Estimates for ideal, clean interfaces

| compound | method | remark | result |
|---|---|---|---|
| tetragonal WSi2 (110) on cubic TiIr3 (110) | ML-predicted r2SCAN+rVV10 | - | work of separation per unit area 5.17 J/m^2 |
| Pm-3n V3Sn(100) on Fm-3m PbSe(100) | ML-predicted r2SCAN+rVV10 | this method failed a lab check: work of separation | work of separation per unit area 1.71 J/m^2 |
| tetragonal Zr2Ni (110) on marcasite-type NiSb2 (101) | ML-predicted r2SCAN+rVV10 | - | work of separation per unit area 2.95 J/m^2 |
| C15 YRh2 (111) on cubic ZnS (110) | ML-predicted r2SCAN+rVV10 | this method failed a lab check: work of separation | work of separation per unit area 1.95 J/m^2 |
| P63/mmc Hf(10-10) on Pm-3m LaPb3(100) | ML-predicted r2SCAN+rVV10 | - | work of separation per unit area 2.27 J/m^2 |
| tetragonal TiH2 (112) on hexagonal BaAgP (0001) | ML-predicted r2SCAN+rVV10 | this method failed a lab check: work of separation | work of separation per unit area 0.69 J/m^2 |
| hexagonal YCu5 (10-10) on tetragonal Zr3GeO8 (101) | ML-predicted r2SCAN+rVV10 | this method failed a lab check: work of separation | work of separation per unit area 1.98 J/m^2 |
| Cu3Au (111)–calcium hexaboride-structured LaB6 (111) interface | ML-predicted r2SCAN+rVV10 | this method has passed no lab check, and failed one on pairs that react | interface separation energy 1.72 J/m^2 |
| cubic BAs (100) on matlockite-type PbBrF (001) | ML-predicted r2SCAN+rVV10 | - | work of separation per unit area 0.29 J/m^2 |
| tetragonal BaWO4 (101) on SiC (110) (F-43m) | ML-predicted r2SCAN+rVV10 | - | work of separation per unit area 0.7 J/m^2 |
| orthorhombic ZrGe2 (010) on cubic SrTe (100) | ML-predicted r2SCAN+rVV10 | this method failed a lab check: work of separation | work of separation per unit area 0.69 J/m^2 |
| bcc Nb (100) on tetragonal MnIr (101) | ML-predicted r2SCAN+rVV10 | - | work of separation per unit area 4.22 J/m^2 |
| trigonal CaSb2O6 (11-20) on tetragonal LuVO4 (110) | ML-predicted r2SCAN+rVV10 | - | work of separation per unit area 1.66 J/m^2 |
| tetragonal MoO2 (001) on tetragonal Ga2AsP (001) [zincblende (100)] | ML-predicted r2SCAN+rVV10 | this method failed a lab check: work of separation | work of separation per unit area 1.08 J/m^2 |
| mullite-type Bi2Al4O9 (001) on tetragonal KrF2 (101) | ML-predicted r2SCAN+rVV10 | - | work of separation per unit area 0.24 J/m^2 |
| Ce (111)–ZrO2 (101) (tetragonal zirconia type) interface | ML-predicted r2SCAN+rVV10 | this method failed a lab check: a work of adhesion's change between two substrates | interface separation energy 1.72 J/m^2 |
| Pm-3m TbHg(100) on Fd-3m Si(100) | ML-predicted r2SCAN+rVV10 | this method failed a lab check: work of separation | work of separation per unit area 3.22 J/m^2 |
| δ-Ni2Si (100) on cubic BeSe (100) | ML-predicted r2SCAN+rVV10 | this method failed a lab check: work of separation | work of separation per unit area 1.9 J/m^2 |
| orthorhombic BiInO3 (010) on rhombohedral NaErS2 (10-14) | ML-predicted r2SCAN+rVV10 | - | work of separation per unit area 0.87 J/m^2 |
| α-Ga (100) on hexagonal HfB2 (10-11) | ML-predicted r2SCAN+rVV10 | - | work of separation per unit area 2.45 J/m^2 |
| cubic CoGa (110) on cubic SnTe (110) | ML-predicted r2SCAN+rVV10 | this method failed a lab check: work of separation | work of separation per unit area 0.99 J/m^2 |
| Fm-3m ScS(100) on Im-3 IrAs3(100) | ML-predicted r2SCAN+rVV10 | this method failed a lab check: work of separation | work of separation per unit area 1.51 J/m^2 |
| TiO2 (112) (I41/amd) on tetragonal Cu2ZnGeS4 (001) | ML-predicted r2SCAN+rVV10 | - | work of separation per unit area 0.53 J/m^2 |
| hexagonal Pt2Si3 (0001) on rock-salt TbN (100) | ML-predicted r2SCAN+rVV10 | this method failed a lab check: work of separation | work of separation per unit area 2.17 J/m^2 |